Rough figures, taken from calculations and perturbed at random

* monoclinic HfO2, Mg on Hf's site next to Sn on Hf's site: approximate HSE06 (-2/-4) level measured from the valence band maximum 4.36 eV
* 4H-SiC (P63mc), S_C substitutional defect immediately neighbouring the N-on-C substitution: approximate HSE06 binding energy when E_F lies at the valence band's top -0.91 eV